# Machine-learning estimates for known or invented materials

Within ML-r2SCAN+rVV10, Ba₆Sr₆Sb₃As₃N₂ in Cm, #8 is found to have a F_vib(100 K) of 13.5 meV atom⁻¹.
Zr₃H₅RbN₂O₅ in Pnnm, #58 was studied in ML-r2SCAN+rVV10, where its F_vib(100 K) equals 139.5 meV atom⁻¹.
K₅Tl₃O in Cmcm, #63 was studied in ML-r2SCAN meta-GGA, where its F_vib(100 K) equals 6.3 meV atom⁻¹.
Within ML-r2SCAN+rVV10, BiI₂Br in C2/m, #12 is found to have a F_vib(100 K) of -0.3 meV atom⁻¹.
ordered Hg₀.₅Cd₀.₅S₀.₅Se₀.₅ in R3m, #160 was studied in ML-r2SCAN+rVV10, where its F_vib(100 K) equals 13.9 meV atom⁻¹.
Within ML-r2SCAN meta-GGA, LaF₃ in P6₃/m, #176 is found to have a F_vib(100 K) of 41.3 meV atom⁻¹.
K₆Er₁₈C₃SeI₃₇ in Cmm2, #35 was studied in ML-r2SCAN+rVV10, where its F_vib(100 K) equals 9.0 meV atom⁻¹.
Within ML-r2SCAN meta-GGA, Ba₂LaTaO₆ in R-3, #148 is found to have a F_vib(100 K) of 44.1 meV atom⁻¹.
Within ML-r2SCAN+rVV10, KHg6IN9Cl3 in Cm is found to have a F_vib(100 K) of 53.8 meV atom⁻¹.
Within ML-r2SCAN meta-GGA, Rb₃B₆H₁₂O₄Br in P6₃mc, #186 is found to have a F_vib(100 K) of 170.5 meV atom⁻¹.
Within ML-r2SCAN+U, LaGaO₃ in P2₁/m, #11 is found to have a F_vib(100 K) of 57.9 meV atom⁻¹.
CaMgF₄ in P-1, #2 was studied in ML-r2SCAN+U, where its F_vib(100 K) equals 52.5 meV atom⁻¹.
Ag2InBSe4 in I-4 was studied in ML-r2SCAN meta-GGA, where its F_vib(100 K) equals 24.6 meV atom⁻¹.
Cr₁₀Cu₄Te₈S₇ in P-3m1, #164 was studied in ML-r2SCAN+rVV10, where its F_vib(100 K) equals 28.8 meV atom⁻¹.
CaTc₂O₈ in P-3m1, #164 was studied in ML-r2SCAN+rVV10, where its F_vib(100 K) equals 69.5 meV atom⁻¹.
Within ML-r2SCAN+rVV10, HgBrO₂ in P2₁/c, #14 is found to have a F_vib(100 K) of 39.5 meV atom⁻¹.